# Estimates from a network trained on simulations for materials that may not exist

ML-r2SCAN predicts that Na6Mg2C5N10 [I4/mmm] has an electron polaron binding energy Ep of 177 meV.
ML-r²SCAN+rVV10 and r²SCAN predicts that PuZn3As3 [R-3] has an electron polaron binding energy Ep of 22 meV.
ML-r2SCAN gives Mg2B2O5 [P2/m] an electron polaron binding energy Ep of 193 meV.
ML-r2SCAN predicts that Ca5S3O14 [Cmce] has an electron polaron binding energy Ep of 193 meV.
ML-r²SCAN+rVV10 and r²SCAN predicts that CsScCdTe3 [Cmcm] has an electron polaron binding energy Ep of 40 meV.
ML-r2SCAN predicts that RbZn2(BS3)Br2 [R3m] has an electron polaron binding energy Ep of 49 meV.
ML-r2SCAN gives KLi2BN2 [I4/mmm] an electron polaron binding energy Ep of 133 meV.
ML-r2SCAN predicts that YHfO2N [I2_12_12_1] has an electron polaron binding energy Ep of 139 meV.
ML-r2SCAN predicts that AgGdS2 [R-3m] has an electron polaron binding energy Ep of 55 meV.
ML-r²SCAN+rVV10 and r²SCAN predicts that ordered Ba2Sr4Ag3As3.5P1.5 [P3] has an electron polaron binding energy Ep of 17 meV.
ML-r2SCAN predicts that Cu2MgSnTe4 [I-42m] has an electron polaron binding energy Ep of 3 meV.
ML-r2SCAN gives CH3CoNa3O7P2 [P2_1/m] an electron polaron binding energy Ep of 288 meV.
ML-r2SCAN predicts that CaGd2O4 [Pnma] has an electron polaron binding energy Ep of 203 meV.
ML-r2SCAN predicts that Sb2(SO4)(TeO3)2 [R3] has an electron polaron binding energy Ep of 168 meV.
ML-r2SCAN predicts that Ba8Ti2Ga5As12P [C2/m] has an electron polaron binding energy Ep of 29 meV.
ML-r2SCAN predicts that Ca3AlHO4 [Pnma] has an electron polaron binding energy Ep of 283 meV.
ML-r2SCAN gives NaDySe2 [R-3m] an electron polaron binding energy Ep of 49 meV.
ML-r2SCAN predicts that K6O(WO4)2 [Fm-3m] has an electron polaron binding energy Ep of 149 meV.
ML-r²SCAN+rVV10 and r²SCAN predicts that LiMg2InSe4 [I-42m] has an electron polaron binding energy Ep of 26 meV.
ML-r2SCAN gives ZnCaO2 [Pmn2_1] an electron polaron binding energy Ep of 101 meV.
ML-r2SCAN predicts that Mn2ZrO6 [P42/mnm] has an electron polaron binding energy Ep of 105 meV.
ML-r²SCAN+rVV10 and r²SCAN gives Na8HfSn3S12 [Cmcm] an electron polaron binding energy Ep of 69 meV.
ML-r²SCAN+rVV10 and r²SCAN predicts that K3Mg2Cl7 [I4/mmm] has an electron polaron binding energy Ep of 116 meV.
ML-r²SCAN+rVV10 and r²SCAN predicts that ordered MgTe0.25Se0.5S0.25 [P-4m2] has an electron polaron binding energy Ep of 31 meV.